# Surrogate-model predictions (not first-principles results)

With ML-r2SCAN+rVV10 with HSE06 band edges, we obtain for Si (100) covered by K$_{3}$As (0001), fit 3 a band offset VBM(film) − VBM(substrate) of -0.12 eV.

Calculations on Al$_{6}$V$_{3}$SnGe$_{2}$ (space group C2, No. 5) with ML-r²SCAN yield a bare plasma frequency ω$_{pl}$ of 2.19 eV.

Calculations on SrCa2HgF8 (space group Pmmm) with ML-HSE yield a predicted E$_{g}$ of 5.30 eV.

With ML-r2SCAN+rVV10, we obtain for amorphous 28.2La$_{2}$O$_{3}$-30.8ZrO$_{2}$-28.2SnO$_{2}$-12.8TeO$_{2}$ (mol%) (remark: a learned potential made the glass) a dens. of 5.97 g/cm³.

Calculations on β-AlIn0.25Ga0.75O3/β-Ga2O3 on β-In0.25Ga1.75O3(001) with an ML model of a dielectric-dependent hybrid+SOC (remark: this method failed a lab check) yield a band offset VBM(first layer) − VBM(second layer) of -0.15 eV.

Calculations on ScAg/Ga$_{2}$AsP (001) with ML-r2SCAN with HSE06 band edges (remark: this method failed a lab check) yield a Schottky barrier height for electrons of 0.73 eV.

With ML-r²SCAN, we obtain for the (0001) surface plane of SrHg$_{2}$ (space group P6/mmm, No. 191) a specific surface energy of 0.64 J/m^2.

With ML-HSE, we obtain for Bi2TbFeO6 (space group R3) a ΔH$_{f}$ of -1.87 eV atom⁻¹.

Calculations on amorphous 51.6MgO-43.2SiO$_{2}$-5.3Y$_{2}$O$_{3}$ (mol%) with ML-r²SCAN (remark: a learned potential made the glass) yield an energy of formation of -3.04 eV atom⁻¹.

Calculations on antisite tungsten on the germanium sublattice ($\mathrm{W_{Ge}}$) in Ge$_{2}$WO$_{7}$ (space group Immm, No. 71) with ML-DD-RSH-CAM (remark: further charges may be stable) yield a (+1/0) thermodynamic transition level above the valence band edge of 3.63 eV.

Calculations on the interface of SrTi$_{0.5}$Sn$_{0.5}$O$_{3}$ with AgSb$_{0.75}$Ta$_{0.25}$O$_{3}$, pseudomorphic on BiSc$_{0.25}$In$_{0.75}$O$_{3}$(001) with an ML model of a dielectric-dependent hybrid+SOC (remark: this method failed a lab check) yield a band offset VBM(first layer) − VBM(second layer) of -0.65 eV.

Calculations on the interface of β-In$_{0.5}$Al$_{0.5}$GaO$_{3}$ with β-Ga$_{0.75}$Al$_{1.25}$O$_{3}$, pseudomorphic on β-AlGaO$_{3}$($\bar{2}$01) with an ML model of a dielectric-dependent hybrid+SOC (remark: this method failed a lab check) yield a band offset VBM(first layer) − VBM(second layer) of 0.80 eV.